Output of a DFT surrogate for real and hypothetical materials (not first-principles results).

We ran ML-r²SCAN on VNaO3 (space group R-3) and found that its predicted band gap is 2.9 eV.

We ran ML-r²SCAN on Ta2InBa4ScO12 (space group P4/m, No. 83) and found that its predicted band gap is 4.1 eV.

We ran ML-r²SCAN on ScNaSiO4 (space group Pnma, No. 62) and found that its predicted band gap is 5.1 eV.

We ran ML-r²SCAN on Pd4InCu (space group P2/m) and found that its predicted band gap is 0.0 eV.